# Learned estimates of DFT results for real and hypothetical materials (not simulated directly)

Calculations on tetragonal BeAuIn5 (P4/mmm, no. 123) with ML-DFT (r2SCAN) yield an interband ε2 (1.25 eV) of 47.8.
Calculations on cubic PdAsSb (P213, no. 198) with ML-DFT (r2SCAN) yield an interband ε2 (1.25 eV) of 36.2.
Calculations on hexagonal Sr2Sc3Si7 (P-62m, no. 189) with ML-DFT (r2SCAN) yield an interband ε2 (1.25 eV) of 22.8.
With ML-DFT (r2SCAN), we obtain for orthorhombic PtCu5Ga2 (Pbam, no. 55) an interband ε2 (1.25 eV) of 18.6.
Calculations on hexagonal Ta3NiRh2In3 (P-62m, no. 189) with ML-DFT (r2SCAN) yield an interband ε2 (1.25 eV) of 33.3.
With ML-DFT (r2SCAN), we obtain for Hf2TaN2 (P4/nmm) an interband ε2 (1.25 eV) of 25.1.
With ML-DFT (r2SCAN), we obtain for PdRhBi (C2/m) an interband ε2 (1.25 eV) of 32.5.
Calculations on Ru4PdPt (C2/m) with ML-DFT (r2SCAN) yield an interband ε2 (1.25 eV) of 71.